1. triclinic Na2CdPtO4(011) [P1]: ML-DFT (r2SCAN) valence band maximum below the vacuum level 3.64 eV
2. monoclinic K2TeBr6(41-1) [P2_1/c]: ML-r2SCAN+rVV10 valence band maximum below the vacuum level 6.53 eV
3. monoclinic CsSbS2(100) [P2_1/c]: ML-DFT (r2SCAN) valence band maximum below the vacuum level 4.68 eV
4. cubic Mg3N2(111) [Ia-3]: ML-r2SCAN+rVV10 valence band maximum below the vacuum level 3.58 eV
5. Cu2BeSiTe4 [I-4], (114) surface: ML-r2SCAN+rVV10 valence band maximum below the vacuum level 5.02 eV
6. InAlTe2 [P-3m1], (11-20) surface: ML-r2SCAN+rVV10 valence band maximum below the vacuum level 4.97 eV
7. triclinic RbSb2Se4(001) [P-1]: ML-DFT (r2SCAN) valence band maximum below the vacuum level 4.13 eV
8. monoclinic Ca6P4H15RuRh3(11-1) [C2/m]: ML-DFT (r2SCAN) valence band maximum below the vacuum level 3.95 eV
9. orthorhombic Ca4FeRuO8(110) [Cmmm]: ML-DFT (r2SCAN) valence band maximum below the vacuum level 3.71 eV
10. rhombohedral InSiS3(0001) [R-3]: ML-r2SCAN+rVV10 valence band maximum below the vacuum level 6.49 eV
11. rhombohedral In6MoO12(0001) [R-3]: ML-DFT (r2SCAN) valence band maximum below the vacuum level 7.14 eV
12. orthorhombic Hg3GeI2(100) [Cmce]: ML-r2SCAN+rVV10 valence band maximum below the vacuum level 5.51 eV
13. CuIn2LiSe2 [I-4m2], (112) surface: ML-r2SCAN+rVV10 valence band maximum below the vacuum level 4.28 eV
14. cubic Y3Co3Mo2O12(110) [Ia-3d]: ML-r2SCAN+U valence band maximum below the vacuum level 4.34 eV
15. anticotunnite Cs2S(011): ML-r2SCAN+rVV10 valence band maximum below the vacuum level 2.49 eV
16. triclinic CaSe2P(100) [P-1]: ML-r2SCAN+rVV10 valence band maximum below the vacuum level 5.33 eV
17. monoclinic SrVO2(AsO4) [P2_1/c], (102) facet: ML-DFT (r2SCAN) valence band maximum below the vacuum level 7.27 eV
18. Ni2Se3O8 [C2/c], (110) surface: ML-DFT (r2SCAN) valence band maximum below the vacuum level 6.51 eV
19. orthorhombic RbTiO2(110) [Cmcm]: ML-DFT (r2SCAN) valence band maximum below the vacuum level 1.47 eV
20. tetragonal ZnGeF4(100) [P-42_1c]: ML-r2SCAN+U valence band maximum below the vacuum level 7.49 eV
21. SiSbSe3 [R-3], (0001) surface: ML-r2SCAN+rVV10 valence band maximum below the vacuum level 5.31 eV
22. monoclinic H14C9SN2O5(001) [P2_1/c]: ML-r2SCAN+rVV10 valence band maximum below the vacuum level 5.90 eV
23. orthorhombic Mn2WO5(210) [Pbca]: ML-r2SCAN+U valence band maximum below the vacuum level 5.73 eV
24. trigonal Ga3SbSe6(10-10) [P31c]: ML-r2SCAN+D4 valence band maximum below the vacuum level 5.76 eV
25. monoclinic RbK2HgF6(011) [P2_1/c]: ML-DFT (r2SCAN) valence band maximum below the vacuum level 5.93 eV
26. Tl2ZnSnO6 [Ibca], (101) surface: ML-DFT (r2SCAN) valence band maximum below the vacuum level 6.43 eV
27. tetragonal CaY2Te2F4(001) [I4/mmm]: ML-DFT (r2SCAN) valence band maximum below the vacuum level 6.16 eV
28. orthorhombic CuCN2(111) [Cmcm]: ML-r2SCAN+rVV10 valence band maximum below the vacuum level 5.53 eV
29. tetragonal Ba2MgTi2O7(001) [P-42_1m]: ML-r2SCAN+U valence band maximum below the vacuum level 3.54 eV
30. GeO2 [Fd-3m], (111) surface: ML-DFT (r2SCAN) valence band maximum below the vacuum level 7.61 eV
31. monoclinic AlZrF7(11-1) [P2_1/c]: ML-DFT (r2SCAN) valence band maximum below the vacuum level 10.03 eV
32. orthorhombic LaZrN2H(010) [Pca2_1]: ML-DFT (PBEsol) valence band maximum below the vacuum level 4.08 eV